Neural-network predictions for real and hypothetical materials

With ML-r2SCAN+rVV10 with HSE06 band edges, we obtain for ZnO(112̄0) (P6₃mc) deposited on SnSe(010) (Cmcm) a valence band offset E_v(ZnO) − E_v(SnSe) of -2.21 eV. With ML-HSE06 hybrid DFT, we obtain for the (101̄) K₃LaP₂S₈ surface (#4) (from the bulk band edges) an ionisation energy of 5.28 eV. Calculations on a-Ge₂₉Si₂₇S₄₄ with ML-r2SCAN with HSE06's shift (remark: a learned potential made the glass; this method failed a lab check) yield an estimated E_Tauc of 1.28 eV. Calculations on Niᵢ in ordered Sn₀.₅Si₀.₅O₂ (#63) with an ML model of the study of a defect (r2SCAN, against HSE06's band edges) (remark: further charges may be stable) yield a ΔE_f of the defect at midgap under optimal growth conditions for its formation of 0.33 eV. Calculations on FrLiGeS₂ (#12) with ML-r2SCAN+rVV10 yield an estimated band gap E_g of 1.90 eV. With ML-r2SCAN meta-GGA, we obtain for a pair of Pt_Ge and Ge_Pt antisite defects in LaPtGe₃ (lanthanum platinum germanide) (#107) (charge: 0) an antisite pair formation energy (nearby sites) of 0.87 eV. Calculations on Sr₂Mg₃In₁₀Te₉Se₅S₆ (#1) with ML-r2SCAN and r2SCAN+rVV10 yield a high-frequency dielectric constant of 6.41. With ML-r2SCAN+rVV10, we obtain for monolayer SnS₂/ZrC(100) an unrelaxed work of adhesion of 0.92 J/m².